{"compound": "amorphous Ta0.7Sr0.3O2.05 on top of 4H-SiC", "method": "ML-r2SCAN with hybrid band edges", "remark": "a learned potential made the glass; this method failed a lab check", "ΔEc (Ta0.7Sr0.3O2.05 relative to 4H-SiC) [eV]": 0.33}
{"compound": "amorphous Pr0.9Ti0.1O0.94N0.4 on top of InGaP2", "method": "ML-r2SCAN with hybrid band edges", "remark": "a learned potential made the glass; this method failed a lab check; 4f levels left out", "ΔEc (Pr0.9Ti0.1O0.94N0.4 relative to InGaP2) [eV]": 1.00}
{"compound": "amorphous Al0.5Hf0.5O1.27N0.32 on GaAs", "method": "ML-r2SCAN with hybrid band edges", "remark": "a learned potential made the glass; this method failed a lab check", "ΔEc (Al0.5Hf0.5O1.27N0.32 relative to GaAs) [eV]": 1.84}
{"compound": "amorphous Y0.9Mg0.1O1.45 on top of GaN", "method": "ML-r2SCAN with hybrid band edges", "remark": "a learned potential made the glass; this method failed a lab check", "ΔEc (Y0.9Mg0.1O1.45 relative to GaN) [eV]": 1.35}
{"compound": "amorphous GeO2 on top of Ga2AsP", "method": "ML-r2SCAN with hybrid band edges", "remark": "a learned potential made the glass; this method failed a lab check", "ΔEc (GeO2 relative to Ga2AsP) [eV]": 0.54}
{"compound": "amorphous Sc2Ti2S7 on top of GaN", "method": "ML-r2SCAN with hybrid band edges", "remark": "a learned potential made the glass; this method failed a lab check", "ΔEc (Sc2Ti2S7 relative to GaN) [eV]": 0.67}
{"compound": "amorphous Ti0.8Ta0.2O2.1 on top of 4H-SiC", "method": "ML-r2SCAN with hybrid band edges", "remark": "a learned potential made the glass; this method failed a lab check", "ΔEc (Ti0.8Ta0.2O2.1 relative to 4H-SiC) [eV]": -0.26}
{"compound": "amorphous Sr0.6Tb0.4O1.2 on top of GaN", "method": "ML-r2SCAN with hybrid band edges", "remark": "a learned potential made the glass; this method failed a lab check; 4f levels left out", "ΔEc (Sr0.6Tb0.4O1.2 relative to GaN) [eV]": 1.24}
{"compound": "amorphous Dy0.8Si0.2O1.6 on top of 4H-SiC", "method": "ML-r2SCAN with hybrid band edges", "remark": "a learned potential made the glass; this method failed a lab check; 4f levels left out", "ΔEc (Dy0.8Si0.2O1.6 relative to 4H-SiC) [eV]": 0.64}
{"compound": "amorphous Sc0.6Ga0.4O1.5 on top of 1L-MoS2", "method": "ML-r2SCAN with hybrid band edges", "remark": "a learned potential made the glass; this method failed a lab check", "ΔEc (Sc0.6Ga0.4O1.5 relative to MoS2) [eV]": 2.00}
{"compound": "amorphous Al0.5Y0.5O0.91N0.39 on top of 1L-WSe2", "method": "ML-r2SCAN with hybrid band edges", "remark": "a learned potential made the glass; this method failed a lab check", "ΔEc (Al0.5Y0.5O0.91N0.39 relative to WSe2) [eV]": 2.14}
{"compound": "amorphous Zn0.9Hf0.1O1.1 on top of InAs", "method": "ML-r2SCAN with hybrid band edges", "remark": "a learned potential made the glass; this method failed a lab check", "ΔEc (Zn0.9Hf0.1O1.1 relative to InAs) [eV]": 1.16}
{"compound": "amorphous Nb0.6Hf0.4O2.3 on top of InGaAs2", "method": "ML-r2SCAN with hybrid band edges", "remark": "a learned potential made the glass; this method failed a lab check", "ΔEc (Nb0.6Hf0.4O2.3 relative to InGaAs2) [eV]": 1.75}
{"compound": "amorphous Si0.7Ga0.3O1.13N0.48 on 4H-SiC", "method": "ML-r2SCAN with hybrid band edges", "remark": "a learned potential made the glass; this method failed a lab check", "ΔEc (Si0.7Ga0.3O1.13N0.48 relative to 4H-SiC) [eV]": 1.23}
{"compound": "amorphous Be2La2O5 on top of SiGe", "method": "ML-r2SCAN with hybrid band edges", "remark": "a learned potential made the glass; this method failed a lab check", "ΔEc (Be2La2O5 relative to SiGe) [eV]": 2.57}
{"compound": "amorphous Lu0.9Ti0.1O1.55 on top of 1L-MoS2", "method": "ML-r2SCAN with hybrid band edges", "remark": "a learned potential made the glass; this method failed a lab check", "ΔEc (Lu0.9Ti0.1O1.55 relative to MoS2) [eV]": 3.13}
{"compound": "amorphous Zr0.6Al0.4O1.8 on Si", "method": "ML-r2SCAN with hybrid band edges", "remark": "a learned potential made the glass; this method failed a lab check", "ΔEc (Zr0.6Al0.4O1.8 relative to Si) [eV]": 1.31}
{"compound": "amorphous Hf0.6Zr0.4O2 on monolayer WS2", "method": "ML-r2SCAN with hybrid band edges", "remark": "a learned potential made the glass; this method failed a lab check", "ΔEc (Hf0.6Zr0.4O2 relative to WS2) [eV]": 1.68}
{"compound": "amorphous Zn0.8La0.2O1.1 on top of InGaAs2", "method": "ML-r2SCAN with hybrid band edges", "remark": "a learned potential made the glass; this method failed a lab check", "ΔEc (Zn0.8La0.2O1.1 relative to InGaAs2) [eV]": 0.90}
{"compound": "amorphous Hf0.8B0.2O1.9 on monolayer MoS2", "method": "ML-r2SCAN with hybrid band edges", "remark": "a learned potential made the glass; this method failed a lab check", "ΔEc (Hf0.8B0.2O1.9 relative to MoS2) [eV]": 2.36}
{"compound": "amorphous ZnZrO3 on top of 4H-SiC", "method": "ML-r2SCAN with hybrid band edges", "remark": "a learned potential made the glass; this method failed a lab check", "ΔEc (ZnZrO3 relative to 4H-SiC) [eV]": -0.13}
{"compound": "amorphous Ta0.9Sb0.1O2.5 on top of Si", "method": "ML-r2SCAN with hybrid band edges", "remark": "a learned potential made the glass; this method failed a lab check", "ΔEc (Ta0.9Sb0.1O2.5 relative to Si) [eV]": 0.69}
{"compound": "amorphous LaxB1−xN (x = 0.7) on top of 4H-SiC", "method": "ML-r2SCAN with hybrid band edges", "remark": "a learned potential made the glass; this method failed a lab check", "ΔEc (La0.7B0.3N1 relative to 4H-SiC) [eV]": -0.46}
{"compound": "amorphous Lu2C2O7 on top of GaN", "method": "ML-r2SCAN with hybrid band edges", "remark": "a learned potential made the glass; this method failed a lab check", "ΔEc (Lu2C2O7 relative to GaN) [eV]": 2.84}